Crystal	Method	Remark	Estimated bandgap with tail states [eV]
amorphous Si34La33Ta33 oxynitride with 40% N	ML-HSE06	a learned potential made the glass	3.68